Estimates only: a machine-learned model predicted what each named method would give, and no value below is a calculation or measurement. Some random noise has been added.

This section concerns Ir(001) in contact with Al2O3(100) (β-gallia structure) across an interface containing an amount of C equivalent to 0.67 ML (remark: not checked against measurements), whose film-substrate work of separation (including relaxation, with the impurity remaining on the surface where it is more stable) in estimated r2SCAN is 0.00 J/m2.
The relaxed work of separation (impurity left on the energetically preferred surface) obtained with estimated r2SCAN+rVV10 for the Bi(0001)-on-orthorhombic perovskite-type LaScO3(010) interface carrying an amount of B equivalent to 2.14 ML (remark: this method failed a lab check: a work of adhesion's change between two substrates) is 0.75 J/m2.
The work of separation (relaxed, with the impurity staying on whichever surface gives the lower energy) for Pb(001) on LiNbO3(11-20) (lithium niobate structure) with O at a dose of 7.3e14 cm^-2 between them (remark: this method failed a lab check: a work of adhesion's change between two substrates), according to estimated r2SCAN+rVV10, is 0.59 J/m².
Method: estimated r2SCAN; property: interfacial work of separation; structure: a layer of Pt(001) on a substrate of IrO2(100) (rutile structure) with Zr at an areal density of 4.7 nm^-2 sandwiched between them (remark: not checked against measurements); value: 1.57 J/m2.
The work of adhesion (energy per area to part the interface into relaxed surfaces, leaving the impurity where the energy is lower) for an overlayer of Mo(110) on La2SiO5(-101) (X1 oxyorthosilicate structure) with 0.62 ML of H at the buried interface (remark: not checked against measurements), according to estimated r2SCAN, is about 0.6 J/m2.
Estimated r2SCAN | an overlayer of Ta(110) on bixbyite-type Sc2O3(110) with 1.2e15 B atoms per square centimetre at the buried interface (remark: not checked against measurements) | relaxed work of separation | about 1.8 J/m²
The estimated r2SCAN+rVV10 result for the relaxed separation work of the Pt(001)/Pd-ended PdCoO2(0001) (delafossite structure) interface after the addition of O impurities at 1.1e15 cm⁻² (remark: this method has passed no lab check, and failed one on pairs that react) is 2.7 J/m².
The estimated r2SCAN functional places the relaxed work of separation for the Sn(100)-on-rock salt-type NbN(001) interface carrying B at 0.20 monolayer coverage (remark: not checked against measurements) at 0.9 J/m2.
Note on Rh(111) on Sr-ended SrHfO3(101) (orthorhombic perovskite structure) with B at 5.3 atoms per nm² trapped beneath the film (remark: this method failed a lab check: a work of adhesion's change between two substrates): work of separation with estimated r2SCAN+rVV10 is 2.53 J/m².
Note on the Ag(001)-on-SrMoO3(110) (cubic perovskite structure) interface carrying F impurities at 1.1e15 cm⁻² (remark: this method has passed no lab check, and failed one on pairs that react): interfacial work of separation (both surfaces relaxed, impurity retained by the one that binds it more strongly) with estimated r2SCAN+rVV10 is 1.1 J/m².
Within estimated r2SCAN, the relaxed interfacial work of separation for the Bi(0001)/Ti-ended 211 MAX-type Ti2AlN(0001) boundary decorated with 6.5 atoms of Mg per square nanometre (remark: not checked against measurements) comes to 1.8 J/m².
Note on the Al3Sc(111)/Zr-ended aluminium diboride-type ZrB2(0001) interface with 0.62 ML of Cl (remark: this method has passed no lab check, and failed one on pairs that react): separation energy per unit area (after relaxation, impurity kept on the side that minimizes the energy) with estimated r2SCAN+rVV10 is about 0.35 J/m2.
The estimated r2SCAN value of the relaxed work of separation (cost per unit area of detaching the film, with the impurity on the more favourable face) for Ag(111) on SrO(001) (rock salt structure) with H impurities at 9.8e14 cm⁻² where the two meet (remark: not checked against measurements) is 0.7 J/m2.
Here the relaxed work of adhesion for Sr-ended SrMoO3(001) (cubic perovskite structure) coated with Cu(001), with N at a coverage of 0.62 ML at the boundary (remark: this method has passed no lab check, and failed one on pairs that react) is given by estimated r2SCAN+rVV10 as 0.45 J/m².
Question: For AgMg(110) bonded to MoB2(10-14) (rhombohedral MoB2 structure) with 4.3e14 N atoms per square centimetre in between (remark: not checked against measurements), what is the relaxed work of adhesion in estimated r2SCAN? Answer: about 2.5 J/m2.
Question: For Ni(111) on polar orthorhombic hafnia-type ZrO2(100) with 10.4 atoms of Al per square nanometre where the two meet (remark: this method failed a lab check: a work of adhesion's change between two substrates), what is the film-substrate work of separation (including relaxation, with the impurity remaining on the surface where it is more stable) in estimated r2SCAN+rVV10? Answer: about 2.02 J/m².
